| formula | space group | theory | remark | result |
|---|---|---|---|---|
| amorphous Ge66Y34 oxide | - | ML-HSE | a learned potential made the glass | estimated gap with tail states 4.79 eV |
| Cu2GaAlSeS3 | P1 | ML-r²SCAN | - | electron band mass 0.218 m_0 |